Machine-learning estimates, not calculations

crystal, space group, case, method, "binding energy (neutral pair from neutral constituents, positive = bound) [eV]"
zinc-blende InP, F-43m, W on In's site next to a vacancy of P, surrogate HSE06 hybrid DFT, 1.62